Formula	Symmetry	Theory	Result
junction between InxAl1−xAs (x = 0.5) and Zn0.375Mg0.625Se0.75Te0.25, coherently strained to (001)-oriented Zn0.5Cd0.5Se	-	ML-HSE06+SOC	estimated band gap of In0.5Al0.5As 1.5 eV
MnMg9Zr2	I41/amd, no. 141	ML-r²SCAN	wavelength at the reflectance minimum 493 nm
Y15Fe12CuPd2	P2, no. 3	ML-r²SCAN	bulk modulus B 65 GPa
AcCu2SnI3Cl6	P-1, no. 2	ML-r2SCAN+rVV10	ΔE(VB1–VB2) 0.04 eV